Values estimated by a neural network for known or invented materials (not simulated directly).

formula & symmetry & case & method & remark & transition level above valence band (0/-1) [eV] \\
\hline
rhombohedral CuAlO2 & R-3m, rhombohedral & N_O center & ML-HSE06 & further charges may be stable & 0.68 \\
Zn3ZrS5 & Cm & N on S's site & ML-r2SCAN+rVV10 with HSE06 band edges & further charges may be stable & 0.05 \\
rhombohedral La3ZnCoS7 & R3m, rhombohedral & Co_Zn center & ML-DD-RSH-CAM & further charges may be stable & 1.82 \\
columbite-type ZnV2O6 & - & Va_V center & ML-r2SCAN with HSE06 band edges & further charges may be stable & 1.86 \\
monoclinic ordered AgScTe0.5S1.5 & C2, monoclinic & Te_Sc center & ML-HSE06 & further charges may be stable & 0.98 \\
tetragonal AgCd2AlTe4 & I-42m, tetragonal & Na_Cd center & ML-r2SCAN+rVV10 with HSE06 band edges & further charges may be stable & 0.08 \\
monoclinic Cs2La2PaSe6 & C2/m, monoclinic & Ir_Se center & ML-DD-RSH-CAM & further charges may be stable & 2.17 \\
tetragonal ordered In0.5Al0.5N & I-42d, tetragonal & Zn_In center & ML-r2SCAN with HSE06 band edges & further charges may be stable & 0.74 \\
monoclinic ordered Na0.5Li0.5YC & Cm, monoclinic & B_C center & ML-HSE06 & further charges may be stable & 0.65 \\
monoclinic Nb2O5 & P21/m, monoclinic & Va_Nb center & ML-HSE06 & further charges may be stable & 1.71 \\
Cd3TeS2 & Fdd2 & N on Te's site & ML-HSE06 & further charges may be stable & 0.14 \\
Ba3Al2F12 & Pnnm & O on F's site & ML-HSE06 & further charges may be stable & 3.35 \\
orthorhombic Al2Mo3O12 & Pbcn, orthorhombic & Fe_Al center & ML-r2SCAN with HSE06 band edges & further charges may be stable & 4.04 \\
monoclinic Ca3Ga2N4 & C2/c, monoclinic & Si_N center & ML-HSE06 & further charges may be stable & 1.49 \\
Al2O3 & C2/m & Mg on Al's site & ML-HSE06 & further charges may be stable & 0.62 \\
monoclinic YOF & P21/c, monoclinic & C_O center & ML-HSE06 & further charges may be stable & 3.63 \\
Cu2CdSnS4 & I-42m & W on Cd's site & ML-r2SCAN+rVV10 with HSE06 band edges & further charges may be stable & 1.26 \\
monoclinic LiSnCO3 & P21/c, monoclinic & N_O center & ML-DD-RSH-CAM & further charges may be stable & 1.45 \\
orthorhombic TlO(OH) & Pnma, orthorhombic & B_H center & ML-HSE06 & further charges may be stable & 1.79 \\
orthorhombic SrYScTe4 & Pnma, orthorhombic & Co_Sc center & ML-r2SCAN+rVV10 with HSE06 band edges & further charges may be stable & 0.22 \\
HgPbP14 & Pnma & C on P's site & ML-HSE06 & further charges may be stable & 0.57 \\
tetragonal YAgTe2O8 & I-4, tetragonal & Y_Te center & ML-DD-RSH-CAM & further charges may be stable & 1.71 \\
monoclinic SrHfMn3As6O15 & P21/c, monoclinic & As_i center & ML-DD-RSH-CAM & further charges may be stable & 3.50 \\
Ca4Ga2O7 & P21/c & P on O's site & ML-HSE06 & further charges may be stable & 2.72 \\
monoclinic HgCa2Se3 & Cc, monoclinic & Li_Hg center & ML-r2SCAN+rVV10 with HSE06 band edges & further charges may be stable & 0.51 \\
monoclinic ordered ZnGeAs1.5P0.5 & C2, monoclinic & Al_Ge center & ML-HSE06 & further charges may be stable & 0.02 \\
monoclinic ZnInSnAs3 & Cm, monoclinic & Zn_In center & ML-HSE06 & further charges may be stable & 0.02 \\
HfO2 & Pnma & Br on O's site & ML-r2SCAN with HSE06 band edges & further charges may be stable & 4.95 \\
Cd2Si2AsP3 & C2 & Cr on Cd's site & ML-r2SCAN with HSE06 band edges & further charges may be stable & 1.49 \\
orthorhombic GaVO4 & Cmcm, orthorhombic & Mg_Ga center & ML-DD-RSH-CAM & further charges may be stable & 1.52 \\
Nb2Ir2GaSb & I-42d & C on Sb's site & ML-r2SCAN with HSE06 band edges & further charges may be stable & 0.31 \\
orthorhombic Hg2BeTe3 & Cmc21, orthorhombic & Li_Hg center & ML-r2SCAN+rVV10 with HSE06 band edges & further charges may be stable & 0.00 \\